Crystal  Theory  Remark  Mass density [g/cm³]
amorphous As37Sn35Ge28 oxide  ML-r²SCAN+rVV10  a learned potential made the glass  4.84
non-crystalline GeSbSe (atomic ratio Ge:Sb:Se = 27:25:48)  ML-r²SCAN+rVV10  a learned potential made the glass  5.06
amorphous Nb48Y48Co4 oxide  ML-r²SCAN+rVV10  a learned potential made the glass  5.09
non-crystalline GeSiN (atomic ratio Ge:Si:N = 14:20:66)  ML-r²SCAN  a learned potential made the glass  3.86
amorphous Hf47Al30Zr14Si9 oxynitride with 49% N  ML-r²SCAN+rVV10  a learned potential made the glass  7.11
non-crystalline La16.2W8.9Ti7.9O66.9  ML-r²SCAN+rVV10  a learned potential made the glass  6.00
non-crystalline LaGaSe (atomic ratio La:Ga:Se = 19:11:70)  ML-r²SCAN+rVV10  a learned potential made the glass  5.22
amorphous Ge34P56Te10  ML-r²SCAN+rVV10  a learned potential made the glass  3.94
amorphous Si74Ti26 oxide  ML-r²SCAN+rVV10  a learned potential made the glass  2.47
non-crystalline NiSiP (atomic ratio Ni:Si:P = 54:40:6)  ML-r²SCAN  a learned potential made the glass  6.26
amorphous Co72B15Nb13  ML-r²SCAN  a learned potential made the glass  8.54
non-crystalline Ti27.8Ca8.3O63.9  ML-r²SCAN+rVV10  a learned potential made the glass  3.73
amorphous Sb49Sn13Te33Se5  ML-r²SCAN+rVV10  a learned potential made the glass  6.07
non-crystalline Al20.2Na13.4Ta8.4O58  ML-r²SCAN+rVV10  a learned potential made the glass  4.18
non-crystalline Sc21.4Zr8.5Hf7O63.1  ML-r²SCAN+rVV10  a learned potential made the glass  5.49
amorphous Si50Mg25Hf15Sn10 oxide  ML-r²SCAN+rVV10  a learned potential made the glass  4.13
a-TiTaSi (atomic ratio Ti:Ta:Si = 61:12:27)  ML-r²SCAN  a learned potential made the glass  5.98
amorphous Fe61Co13P18Al8  ML-r²SCAN  a learned potential made the glass  6.94
non-crystalline In24.4Ga8.1Sn6.2O61.2  ML-r²SCAN+rVV10  a learned potential made the glass  6.56
non-crystalline Hf15Ti11.3Si7O66.7  ML-r²SCAN+rVV10  a learned potential made the glass  6.08
amorphous Ta55La37Si8 oxide  ML-r²SCAN+rVV10  a learned potential made the glass  6.99
a-NiAlCu (atomic ratio Ni:Al:Cu = 48:43:9)  ML-r²SCAN  a learned potential made the glass  6.23
a-FeCoBP (atomic ratio Fe:Co:B:P = 42:38:16:4)  ML-r²SCAN  a learned potential made the glass  7.75
non-crystalline B17.2Ba14.6Al11.2O57.1  ML-r²SCAN+rVV10  a learned potential made the glass  3.84